A fitted model's guesses for real and hypothetical materials:

Q: What does ML-r²SCAN give for trigonal Ga4Si33C36 (No. 156)?
A: The electronic permittivity by r2SCAN is 6.75.

Task: estimate the ML-HSE06 result for orthorhombic Be4ZnO5 (No. 36).
Answer: electronic permittivity 3.09

Q: What does ML-r²SCAN give for orthorhombic RhNdS3 (No. 62)?
A: The electronic permittivity by r2SCAN is 13.0.

Task: estimate the ML-HSE06 result for orthorhombic ordered CdTe0.25S0.75 (No. 31).
Answer: electronic permittivity 5.62

Task: estimate the ML-r2SCAN+U and HSE06 result for monoclinic Ni2MnBa2F10 (No. 5).
Answer: electronic permittivity 2.35

Task: estimate the ML-HSE06 result for Li2MgIrO4 (P2/m).
Answer: electronic permittivity 5.03

Task: estimate the ML-r²SCAN result for Sr3Be5ZnAs6 (P31m).
Answer: electronic permittivity by r2SCAN 9.4

Q: What does ML-HSE06 give for trigonal LuLaCs2S4 (No. 164)?
A: The electronic permittivity is 4.48.

Task: estimate the ML-r2SCAN and r2SCAN+rVV10 result for triclinic Al2ZnS2Se2 (No. 1).
Answer: electronic permittivity 5.20

Q: What does ML-r2SCAN and r2SCAN+rVV10 give for cubic Hg3Mg9Te4S8 (No. 215)?
A: The electronic permittivity is 5.49.

Task: estimate the ML-HSE06 result for HfMo6S8 (P-1).
Answer: electronic permittivity 13.4

Q: What does ML-HSE06 give for double perovskite LuSr2SbO6 (No. 14)?
A: The electronic permittivity is 3.61.

Task: estimate the ML-HSE06 result for monoclinic NbSr2N3 (No. 15).
Answer: electronic permittivity 5.19

Q: What does ML-r2SCAN+U and HSE06 give for rhombohedral Fe2VO7P (No. 148)?
A: The electronic permittivity is 4.34.

Task: estimate the ML-PBE0 result for tetragonal PbC4O4 (lead(II) squarate) (No. 141).
Answer: electronic permittivity 3.38

Task: estimate the ML-r²SCAN result for rhombohedral Al2SrSb2O7 (No. 155).
Answer: electronic permittivity by r2SCAN 3.24